ML-r2SCAN+rVV10 gives Ca2Ag2USe6 (C2/m) (remark: without LO-TO splitting) a maximum zone-center phonon frequency (no LO-TO splitting) of 237 cm-1.
ML-r2SCAN+D3 predicts that amorphous Ge15Ga64Te21 (remark: a learned potential made the glass) has an estimated E_g excluding tail states of 1.4 eV.
ML-r2SCAN+rVV10 predicts that R-3m NaTmS2(10-14) on Fdd2 PtF4(010) (remark: this method failed a lab check) has an ideal work of separation (W_sep) of 1.5 J/m2.
ML-r2SCAN+rVV10 predicts that amorphous Zn80Zr13Pt7 oxide (remark: a learned potential made the glass) has a ρ of 5.9 g/cm3.
an ML model of the study of a defect (r2SCAN, against HSE06's band edges) gives interstitial Ca in Mg2C3 (Pnnm) (remark: further charges may be stable) a defect formation energy E_f (E_F at midgap, most favorable chemical potentials) of 3.2 eV.
ML-r²SCAN predicts that Ba3Y2O6 (Pbam) has a hole effective mass of 2.6 m_0.
ML-r2SCAN with HSE06 band edges predicts that interstitial O in KPb5ScO12 (Pnma) (remark: further charges may be stable) has a trap level E_t − E_v (1+/0) of 1.3 eV.
ML-r2SCAN+rVV10 predicts that amorphous La55Ni37Al8 oxide (remark: a learned potential made the glass) has a formation energy per atom (E_form) of -3.0 eV per atom.
ML-r²SCAN predicts that Zn2TiO5 (Imma) has an enthalpy of formation of -1.9 eV per atom.
ML-r2SCAN with HSE06 band edges predicts that a tin-on-copper antisite defect (Sn_Cu) in Cu2CdSnO4 (I-42m) (remark: further charges may be stable) has a trap level E_t − E_v (1+/0) of 0.5 eV.
ML-r2SCAN+rVV10 gives LiPu2H4Cl4 (P4/mmm) an enthalpy of formation of -1.5 eV per atom.
ML-r²SCAN gives Pu4YN3 (R-3m) a K_0 of 99 GPa.
ML-r²SCAN gives ZrRh3 on a β-Ga2O3 (010) substrate an areal energy density of the interface of 0.8 J/m2.
ML-r²SCAN predicts that the (001) surface of PdGeAs4 (P21/c) has a meta-GGA (r2SCAN) adsorption energy for *F of -0.2 eV.
ML-r2SCAN+rVV10 predicts that amorphous Sb31Ge32Sn14Se23 (remark: a learned potential made the glass) has a ρ of 5.7 g/cm3.
ML-r2SCAN+rVV10 predicts that a-Se63As26Ge11 (remark: a learned potential made the glass) has a ρ of 4.3 g/cm3.
ML-r²SCAN predicts that the (010) surface plane of MgSO3·2H2O (P21/c) (from the bulk band edges) has an E_vac − E_VBM of 7.1 eV.
ML-r²SCAN predicts that a neutral zinc-site vacancy (V_Zn) in Ca9Zn2Si3Ag4Pd6 (Pmmm) (Zn-rich) has a formation energy of 1.2 eV.
ML-r²SCAN gives Ca2Pd5Co5 (Pmmm) a modulus of rigidity (G) of 52 GPa.
ML-r2SCAN on a learned potential's paths predicts that zirconium vacancy (V_Zr) diffusion in Zr5Zn3 (I4/mcm) (path: the easiest) has an E_m of 0.6 eV.
ML-r²SCAN predicts that Ta3V3Ga2B8 (Pmmm) has a modulus of rigidity (G) of 170 GPa.
ML-r²SCAN gives a-Si0.96Al0.04O1.64N0.22 (remark: a learned potential made the glass) an estimated electronic gap counting tail states of 4.3 eV.
ML-r²SCAN gives V3B7O13I (F-43c) (remark: without LO-TO splitting) a maximum zone-center phonon frequency (no LO-TO splitting) of 1232 cm-1.
ML-r²SCAN predicts that Ti2N on AlN(0001) has an areal energy density of the interface of 1.5 J/m2.